Neural-network predictions (not simulated directly).

We ran ML-r2SCAN on trigonal InTi₃Se₆ in P3̄m1 and found that its vibrational free energy (200 K) is 0 meV/atom.
We ran ML-r2SCAN on trigonal CaMnRhO₆ in P312 and found that its vibrational free energy (200 K) is 61 meV/atom.
We ran ML-r2SCAN on monoclinic Tm₇V₈FeO₃₂ in C2 and found that its vibrational free energy (200 K) is 61 meV/atom.
When orthorhombic Sb₂O₂(SeO₄) in P2₁2₁2 is calculated with ML-r2SCAN+rVV10, the vibrational free energy (200 K) is 49 meV/atom.
When orthorhombic CaCoB₃O₇ in Cmme is calculated with ML-r2SCAN, the vibrational free energy (200 K) is 104 meV/atom.
When RhLaBi2 in R3m is calculated with ML-r2SCAN+rVV10, the vibrational free energy (200 K) is -26 meV/atom.
We ran ML-r2SCAN on orthorhombic SrIrIn₂ in Cmcm and found that its vibrational free energy (200 K) is -16 meV/atom.
When Mn3B7O13F in R3 is calculated with ML-r2SCAN+U, the vibrational free energy (200 K) is 108 meV/atom.
When orthorhombic Sc₄As₃Se in Cmmm is calculated with ML-r2SCAN, the vibrational free energy (200 K) is 15 meV/atom.
When CaSn(BO3)2 in R-3 is calculated with ML-r2SCAN, the vibrational free energy (200 K) is 91 meV/atom.
When cubic CaRh₅Se₈ in F4̄3m is calculated with ML-r2SCAN, the vibrational free energy (200 K) is 5 meV/atom.
When orthorhombic Rb₃Na₃Ta₄Os₃O₂₂ in Fdd2 is calculated with ML-r2SCAN, the vibrational free energy (200 K) is 47 meV/atom.
When monoclinic Bi₂In₃S₇ in C2/m is calculated with ML-r2SCAN+rVV10, the vibrational free energy (200 K) is 1 meV/atom.
When CuCrSe2 in R3m is calculated with ML-r2SCAN+rVV10, the vibrational free energy (200 K) is 5 meV/atom.
We ran ML-r2SCAN+U on tetragonal NiVSbO₆ in P4₂nm and found that its vibrational free energy (200 K) is 66 meV/atom.
When orthorhombic Li₂BaO₂ in Immm is calculated with ML-r2SCAN, the vibrational free energy (200 K) is 47 meV/atom.